Rough figures, taken from calculations and perturbed at random.

The highest TS energy among impurity hops for S migration by the vacancy mechanism in LaAlO3 (R-3c, rhombohedral, on O's site, paired with a vacancy of O, charge +2), according to approximate DFT-HSE06, is about 0.88 eV.
If approximate r2SCAN (Ansatz, on a learned potential's structure, coarse mesh) is used for the B-decorated Σ3(111) GB in W (interstitial position 1), the resulting E_seg per defect is -3.0 eV.
For Mo with Cr in solid solution (550 K), the GB segregation free energy expected from approximate DFT-r2SCAN is -0.52 eV.
If you need the (0/-2) thermodynamic transition level above the valence band edge for S on O's site next to a vacancy of Hf in monoclinic HfO2 (P21/c) (remark: S_O–v_Hf(0) can rearrange into a lower defect; S_O–v_Hf can rearrange into a lower defect), approximate PBE0 gives about 3.5 eV.
For the PtS₂ monolayer/Tl(0001) interface (remark: this method failed a lab check: a barrier's change between two contacts, against spectra), the approximate r2SCAN+rVV10 with HSE06 band edges Schottky barrier height for holes is about 2.12 eV.
